{"compound": "a-Zn₀.₆₄Te₀.₃₆O₁.₃₆", "method": "ML-r²SCAN+rVV10", "remark": "a learned potential made the glass", "formation energy per atom (E_form) [eV atom⁻¹]": -1.43}
{"compound": "amorphous Te50Sb13Se37", "method": "ML-r²SCAN+rVV10", "remark": "a learned potential made the glass", "formation energy per atom (E_form) [eV atom⁻¹]": 0.03}